Surrogate-model predictions

ML-predicted r²SCAN+rVV10 run on film of cubic BaMoO3(100) on tetragonal Ni2B(101) finished: interface separation energy = 2.29 J m-2
ML-predicted r²SCAN+rVV10 run on film of hexagonal Na3Sb(10-10) on orthorhombic Al4CO4(110) finished: interface separation energy = 1.29 J m-2
ML-predicted r²SCAN+rVV10 run on film of TiSi2(001) (Cmcm) on trigonal BaMg2Bi2(0001) (remark: this method failed a lab check: work of separation) finished: interface separation energy = 0.94 J m-2
ML-predicted r²SCAN+rVV10 run on film of hexagonal AuSn(0001) on orthorhombic MgB4(100) (remark: this method failed a lab check: work of separation) finished: interface separation energy = 1.79 J m-2
ML-predicted r²SCAN+rVV10 run on film of cubic Li(110) on cubic AlSb(111)A (remark: this method failed a lab check: work of separation) finished: interface separation energy = 1.36 J m-2
ML-predicted r²SCAN+rVV10 run on Fe(110) on a LiGaO2(100) substrate (remark: this method failed a lab check: a work of adhesion's change between two substrates) finished: work of interfacial separation per unit area = 2.04 J m-2
ML-predicted r²SCAN+rVV10 run on P21/c Pd7Se2(001) on I4/mcm Ba3SiO5(110) (remark: this method failed a lab check: work of separation) finished: interface separation energy = 1.54 J m-2
ML-predicted r²SCAN+rVV10 run on La(001) on a Mg-terminated MgB2(0001) substrate (remark: this method has passed no lab check, and failed one on pairs that react) finished: work of interfacial separation per unit area = 1.6 J m-2
ML-predicted r²SCAN+rVV10 run on P4/mmm NbIr(110) on I-4 ZnIn2Se4(100) (remark: this method failed a lab check: work of separation) finished: interface separation energy = 1.98 J m-2
ML-predicted r²SCAN+rVV10 run on Pb(111) on a Ta2Si(112) substrate (remark: this method has passed no lab check, and failed one on pairs that react) finished: work of interfacial separation per unit area = 2 J m-2
ML-predicted r²SCAN+rVV10 run on film of orthorhombic Co2Si(101) on tetragonal Rb2HgO2(101) (remark: this method failed a lab check: work of separation) finished: interface separation energy = 0.49 J m-2
ML-predicted r²SCAN+rVV10 run on film of orthorhombic Pd3Te2(010) on tetragonal InGaP2(112) [zincblende (110)] (remark: this method failed a lab check: work of separation) finished: interface separation energy = 1.34 J m-2
ML-predicted r²SCAN+rVV10 run on film of orthorhombic Pd3S(001) on tetragonal MnIr(101) finished: interface separation energy = 3.08 J m-2
ML-predicted r²SCAN+rVV10 run on Pm-3m ScAl3(111) on P63/mmc Cd(10-10) finished: interface separation energy = 1.65 J m-2
ML-predicted r²SCAN+rVV10 run on film of orthorhombic FeB(210) on rhombohedral NaYS2(10-14) (remark: this method failed a lab check: work of separation) finished: interface separation energy = 1.16 J m-2
ML-predicted r²SCAN+rVV10 run on P-3c1 Mg4Ta2O9(0001) on F-43m AlSb(111)B finished: interface separation energy = 1.57 J m-2
ML-predicted r²SCAN+rVV10 run on film of orthorhombic NiSb2(101) on cubic Al(100) finished: interface separation energy = 1.48 J m-2
ML-predicted r²SCAN+rVV10 run on film of cubic Li2Te(111) on tetragonal TlSe(100) finished: interface separation energy = 0.3 J m-2
ML-predicted r²SCAN+rVV10 run on film of cubic NbN(100) on cubic RbI(100) (remark: this method failed a lab check: work of separation) finished: interface separation energy = 0.38 J m-2
ML-predicted r²SCAN+rVV10 run on film of rhombohedral CuGaO2(01-12) on hexagonal YCuO2(11-22) finished: interface separation energy = 1.2 J m-2
ML-predicted r²SCAN+rVV10 run on film of orthorhombic Cr3C(010) on rhombohedral NaHF2(01-12) (remark: this method failed a lab check: work of separation) finished: interface separation energy = 0.83 J m-2
ML-predicted r²SCAN+rVV10 run on film of orthorhombic V6Si5(010) on hexagonal Sm(0001) finished: interface separation energy = 3.23 J m-2
ML-predicted r²SCAN+rVV10 run on film of monoclinic Cu2GeS3(010) on tetragonal CuGaS2(110) finished: interface separation energy = 1.37 J m-2
ML-predicted r²SCAN+rVV10 run on film of tetragonal Nb5Se4(100) on hexagonal Mn5Ge3(10-10) finished: interface separation energy = 1.11 J m-2